Machine-learning estimates, not calculations

Compound & Space group & Case & Method & Result \\
\hline
HfO2 & Pca21 & nearest-neighbor pair of a Sr_Hf substitution and Al in place of one Hf atom & ML-HSE06 & binding energy (positive if they attract) (Al_Hf(0) + Sr_Hf(0) → Al_Hf–Sr_Hf(0)) 1.45 eV \\
4H-SiC & - & Ag on C's site next to P on Si's site & ML-predicted HSE06 & binding energy (attraction positive) for Ag_C(+1) + P_Si(+1) → Ag_C–P_Si(+2) 0.47 eV \\